- ZrIr3 on ZnO(10-10): ML-r²SCAN interface energy 0.38 J/m^2
- PbTiO₃–CaSn₀.₅Ge₀.₅O₃ heterointerface on LaScO₃(001): an ML model of a dielectric-dependent hybrid + SOC (remark: this method failed a lab check) conduction band offset (CaSn₀.₅Ge₀.₅O₃ relative to PbTiO₃) 0.07 eV
- a-Si₃₇Ge₁₄Te₄₁Se₈: ML-r2SCAN+rVV10 (remark: a learned potential made the glass) formation energy 0.02 eV/atom
- NaScSe₂ (101̄4) surface in R3̄m, rhombohedral: ML-r2SCAN+rVV10 ionisation energy 5.28 eV
- Ca₄Cd₈Te₉Se₃ in C2, monoclinic: ML-r²SCAN formation energy per atom -1.00 eV/atom
- Sr₂ZnS₃ (121) surface in Pnma, orthorhombic, from the bulk band edges: ML-HSE06 ionisation energy 5.25 eV
- La₃ScP₄ in P2/c, monoclinic: ML-r2SCAN+rVV10 estimated VBM–CBM gap 0.00 eV
- KNbO₃–La₀.₅Y₀.₅Ga₀.₅Sc₀.₅O₃ heterointerface on BiScO₃(001): an ML model of a dielectric-dependent hybrid + SOC (remark: this method failed a lab check) valence band offset (KNbO₃ relative to La₀.₅Y₀.₅Ga₀.₅Sc₀.₅O₃) 0.31 eV